A fitted model's guesses for real and hypothetical materials (not calculations).

Within ML-r²SCAN+rVV10, tetragonal magnesium orthogermanate (Mg2GeO4) (space group I-42m) is found to have a r2SCAN-BTE orientationally averaged lattice thermal conductivity at 300 K in the isotopically pure limit of 20.5 W/mK.
triclinic W9Se13S17 (space group P1) (temperature: 300) was studied in ML-r²SCAN+rVV10, where its r2SCAN-BTE orientationally averaged lattice thermal conductivity at 300 K in the isotopically pure limit equals 10.9 W/mK.
LaPdSbO6 (space group P312) (at 300 K) was studied in ML-r2SCAN meta-GGA, where its isotopically pure lattice thermal conductivity equals 8.7 W/mK.
Within ML-r2SCAN meta-GGA, rhombohedral CaZr(InO3)2 (space group R-3) is found to have a r2SCAN-BTE orientationally averaged lattice thermal conductivity at 300 K in the isotopically pure limit of 8.0 W/mK.
monoclinic AlCuAgRhF9 (space group C2/m) was studied in ML-r2SCAN meta-GGA, where its r2SCAN-BTE orientationally averaged lattice thermal conductivity at 300 K in the isotopically pure limit equals 1.63 W/mK.
Within ML-r2SCAN meta-GGA, rhombohedral gadolinium orthogallate (GdGaO3) (space group R-3c) (evaluated at temperature T = 300 K) is found to have an isotopically pure lattice thermal conductivity of 3.02 W/mK.
Within ML-r2SCAN meta-GGA, triclinic LaAl4C3N (space group P-1) (evaluated at temperature T = 300 K) is found to have an isotopically pure lattice thermal conductivity of 8.6 W/mK.
monoclinic FeSc(BO3)2 (space group P21/m) (evaluated at temperature T = 300 K) was studied in ML-r²SCAN+U, where its isotopically pure lattice thermal conductivity equals 10.9 W/mK.
rhombohedral YRu3Si3O12N (space group R3) (temperature: 300) was studied in ML-r2SCAN meta-GGA, where its r2SCAN-BTE orientationally averaged lattice thermal conductivity at 300 K in the isotopically pure limit equals 5.8 W/mK.
Within ML-r²SCAN+U, monoclinic Mg7FeTi4O16 (space group P21) (evaluated at temperature T = 300 K) is found to have an isotopically pure lattice thermal conductivity of 8.2 W/mK.
Within ML-r²SCAN+U, orthorhombic KRb2V2CuF13 (space group Immm) (evaluated at temperature T = 300 K) is found to have an isotopically pure lattice thermal conductivity of 0.73 W/mK.
Within ML-r2SCAN meta-GGA, Be4SeS3 (space group Pmn21) (at 300 K) is found to have an isotopically pure lattice thermal conductivity of 60 W/mK.
orthorhombic MnFeCoPd2O8 (space group Imma) (evaluated at temperature T = 300 K) was studied in ML-r²SCAN+U, where its isotopically pure lattice thermal conductivity equals 21.2 W/mK.
Within ML-r²SCAN+rVV10, Na2CuAsSe2S2 (space group C2) is found to have a r2SCAN-BTE orientationally averaged lattice thermal conductivity at 300 K in the isotopically pure limit of 0.67 W/mK.
Within ML-r2SCAN meta-GGA, orthorhombic Ho3InTe3S3 (space group Pnnm) (evaluated at temperature T = 300 K) is found to have an isotopically pure lattice thermal conductivity of 1.38 W/mK.
tetragonal Mg2GeSe4 (space group I-42m) (evaluated at temperature T = 300 K) was studied in ML-r2SCAN meta-GGA, where its isotopically pure lattice thermal conductivity equals 4.7 W/mK.
Within ML-r2SCAN meta-GGA, tetragonal ZnGa2GeP4 (space group I-42m) (evaluated at temperature T = 300 K) is found to have an isotopically pure lattice thermal conductivity of 59 W/mK.
monoclinic Ag2Al2Se3S (space group C2) (evaluated at temperature T = 300 K) was studied in ML-r2SCAN meta-GGA, where its isotopically pure lattice thermal conductivity equals 0.69 W/mK.
Y2MnS4 (space group Fd-3m) was studied in ML-r2SCAN meta-GGA, where its r2SCAN-BTE orientationally averaged lattice thermal conductivity at 300 K in the isotopically pure limit equals 7.3 W/mK.
Within ML-r2SCAN meta-GGA, rhombohedral K2Na2LiIn5O10 (space group R-3m) (evaluated at temperature T = 300 K) is found to have an isotopically pure lattice thermal conductivity of 5.3 W/mK.
orthorhombic MgCd8Ga3SiP19 (space group Cmm2) (temperature: 300) was studied in ML-r2SCAN meta-GGA, where its r2SCAN-BTE orientationally averaged lattice thermal conductivity at 300 K in the isotopically pure limit equals 3.03 W/mK.
Within ML-r²SCAN+U, triclinic HfCrIn2WO9 (space group P-1) (evaluated at temperature T = 300 K) is found to have an isotopically pure lattice thermal conductivity of 4.8 W/mK.
Within ML-r2SCAN meta-GGA, tetragonal NaLi2CrO4 (space group I-42m) (evaluated at temperature T = 300 K) is found to have an isotopically pure lattice thermal conductivity of 4.4 W/mK.
rhombohedral Sc6SO12 (space group R-3) was studied in ML-r2SCAN meta-GGA, where its r2SCAN-BTE orientationally averaged lattice thermal conductivity at 300 K in the isotopically pure limit equals 6.5 W/mK.
Be5ZnSb4 (space group Pm) was studied in ML-r2SCAN meta-GGA, where its r2SCAN-BTE orientationally averaged lattice thermal conductivity at 300 K in the isotopically pure limit equals 5.5 W/mK.
Within ML-r2SCAN meta-GGA, DyFeO3 (space group P1) (at 300 K) is found to have an isotopically pure lattice thermal conductivity of 4.9 W/mK.
monoclinic Cs4Pu4Mg3In3O20 (space group P2) (temperature: 300) was studied in ML-r2SCAN meta-GGA, where its r2SCAN-BTE orientationally averaged lattice thermal conductivity at 300 K in the isotopically pure limit equals 2.51 W/mK.
InAl2CrS6 (space group C2/c) (at 300 K) was studied in ML-r2SCAN meta-GGA, where its isotopically pure lattice thermal conductivity equals 3.9 W/mK.
Within ML-r2SCAN meta-GGA, KCuS (space group Pnma) is found to have a r2SCAN-BTE orientationally averaged lattice thermal conductivity at 300 K in the isotopically pure limit of 1.57 W/mK.
orthorhombic Na2NiO2 (space group Immm) (evaluated at temperature T = 300 K) was studied in ML-r²SCAN+U, where its isotopically pure lattice thermal conductivity equals 21.2 W/mK.
monoclinic Si2NiGeAu8Se11 (space group C2/m) was studied in ML-r²SCAN+rVV10, where its r2SCAN-BTE orientationally averaged lattice thermal conductivity at 300 K in the isotopically pure limit equals 0.79 W/mK.
Rb3Gd2BiS6 (space group P63/mmc) was studied in ML-r2SCAN meta-GGA, where its r2SCAN-BTE orientationally averaged lattice thermal conductivity at 300 K in the isotopically pure limit equals 1.74 W/mK.